Estimated by a model fitted to DFT

With ML-estimated DFT-r2SCAN, we obtain for P migration by the vacancy mechanism in TiC (Fm-3m) (rock-salt, on C's site, paired with a vacancy of C) a migration barrier of 4.42 eV.